Surrogate-model predictions

| Crystal | Space group | System | Functional | Remark | Result |
|---|---|---|---|---|---|
| monoclinic Ga2O3 | - | Be_Ga-Cl_i complex | ML-HSE06 | shallow levels aren't counted | transition level above valence band (+1/0) 0.77 eV |
| alpha-quartz SiO2 | - | Li on Si's site next to Zr on Si's site | ML-HSE06 | - | neutral binding energy 1.69 eV |
| TiO2 | I41/amd | W migration by the interstitial mechanism, anatase, charge +2 | ML-r2SCAN | - | long-range migration barrier 1.86 eV |
| 4H-SiC | - | O-on-C substitution as a nearest neighbour of Pt at a site normally held by C | ML-estimated HSE06 | - | fixed-charge binding energy (q = -2) 1.46 eV |
| crystalline InGaZnO4, with Ga and Zn ordered in rows | - | nearest-neighbor pair of interstitial iron and a titanium atom occupying a zinc site | ML-HSE06 | - | neutral-state association energy 0.1 eV |
| Si-I | - | interstitial Fe atom and a single As atom replacing Si side by side | estimated HSE06 | - | fixed-charge binding energy for As_Si(+1) + Fe_i(0) → As_Si–Fe_i(+1) -0.01 eV |
| hexagonal La2O3 | P-3m1 | Zn atom occupying a La site next to a Zr atom occupying a La site | ML-HSE06 | - | binding energy of the neutral pair 4.36 eV |
| wurtzite ZnO | P63mc | Be at a Zn site paired with a Sn atom occupying a Zn site | surrogate HSE06 | shallow levels aren't counted | +2/+1 level relative to the VBM 2.31 eV |
| quartz-type GeO2 | - | nearest-neighbour pair of N occupying one O site and a single Zr atom replacing Ge | ML-estimated HSE06 | - | binding energy for all-neutral constituents -0.33 eV |
| InGaAs2 | - | interstitial Co atom with charge +3, ordered zinc-blende | ML-predicted r2SCAN | - | migration barrier 0.8 eV |
| monoclinic HfO2 | P21/c | complex formed by a vanadium interstitial defect and hafnium-site tantalum | surrogate HSE06 | - | binding energy (positive if they attract) (Ta_Hf(+1) + vanadium_i(+3) → Ta_Hf–vanadium_i(+4)) -0.53 eV |
| cubic GaAs | - | nearest-neighbour pair of a single Cr interstitial and substitutional Re on the Ga site | ML-estimated HSE06 | - | neutral-state association energy 0.84 eV |
| C-type Sc2O3 | - | Li_Sc substitutional defect with one Cr atom in an interstitial position as its nearest neighbour | estimated HSE06 | - | complex binding energy for total charge 0 2.12 eV |
| In2O3 | Ia-3 | interstitial Se atom [0], bixbyite | ML-predicted HSE06 | - | rate-limiting migration barrier 1.31 eV |
| monoclinic ZrO2 | - | Ga_Zr-W_Zr pair | ML-HSE06 | shallow levels aren't counted | transition level above valence band (0/-1) 3.77 eV |
| rock-salt MgO | - | C replacing an O atom next to a H interstitial | estimated HSE06 | - | binding energy associated with C_O(-1) + H_i(+1) → C_O–H_i(0) 2.61 eV |
| bixbyite Y2O3 | - | Nb_Y-H_i pair | ML-HSE06 | shallow levels aren't counted | transition level below conduction band (+1/0) 1.62 eV |
| rutile SnO2 | P42/mnm | substitutional Be on the Sn sublattice next to a Nb atom occupying a Sn site | ML-predicted HSE06 | - | fixed-charge binding energy (q = +2) 0.12 eV |
| α-Al2O3 | - | substitutional Cl on the O site directly beside the Fe-on-Al substitution | ML-HSE06 | - | binding energy (positive if they attract) (Cl_O(+1) + Fe_Al(-2) → Cl_O–Fe_Al(-1)) 1.75 eV |
| ZnTe | - | W on interstitial sites in charge state +1, zinc-blende | estimated r2SCAN | - | diffusion barrier 1.09 eV |
| cubic BN | - | fluorine on the nitrogen site paired with an extra, interstitial manganese atom | ML-estimated HSE06 | shallow levels aren't counted | transition level above valence band (+3/+2) 1.68 eV |
| HfSiO4 | I41/amd | N migration by the interstitial mechanism, zircon-type, charge -1 | ML-predicted r2SCAN | - | migration barrier 1.22 eV |
| bulk 2H-WS2 | - | extra, interstitial H atom beside a Sc atom occupying a W site | surrogate HSE06 | - | association energy for Sc_W(-1) + H_i(+1) → Sc_W–H_i(0) 1.06 eV |
| rhombohedral LaAlO3 | - | single Sn atom replacing Al in the first coordination shell of the Ni_i defect | ML-HSE06 | - | defect-pair binding energy for Sn_Al(0) + Ni_i(0) → Sn_Al–Ni_i(0) 0.39 eV |
| zircon, ZrSiO4 | - | Zn_Si-Zn_Si complex | ML-predicted HSE06 | shallow levels aren't counted | ε(-2/-3) − E_V 2.19 eV |
| wurtzite GaN | - | F_N-Ga_i pair | estimated HSE06 | - | reaction energy gain for F_N(+2) + Ga_i(+1) → F_N–Ga_i(+3) 0.29 eV |
| cuprite (Cu2O) | - | substitutional Sr on the Cu site and a single Ga atom replacing Cu side by side | ML-HSE06 | - | binding energy (positive if they attract) (Fermi level at mid-gap) 0.02 eV |
| bulk 2H-WSe2 | - | nearest-neighbor pair of a N_i interstitial and an extra, interstitial H atom | ML-predicted HSE06 | - | binding energy of the neutral pair 2.04 eV |
| Hf0.5Zr0.5O2 in hafnia's polar orthorhombic form, with Hf and Zr in alternate (001) planes | - | K on Hf's site next to Ta on Hf's site | ML-estimated HSE06 | - | energy released by the reaction K_Hf(-3) + Ta_Hf(-3) → K_Hf–Ta_Hf(-6) -0.86 eV |
| AlN | - | vanadium interstitial neighboring a silver dopant on an aluminum site | ML-predicted HSE | - | binding energy (positive if they attract) (Ag_Al(-1) + vanadium_i(+2) → Ag_Al–vanadium_i(+1)) 2.96 eV |
| orthorhombic Si2N2O | Cmc21, #36 | vanadium interstitial adjacent to a manganese interstitial | estimated DFT-HSE06 | - | association energy (> 0 is attractive) for Mn_i^{+} + vanadium_i^{+} -> (Mn_i-vanadium_i)^{2+} 0.14 eV |
| Y3Al5O12 | - | Sc_int with charge +1, garnet | estimated r2SCAN | - | migration barrier 0.89 eV |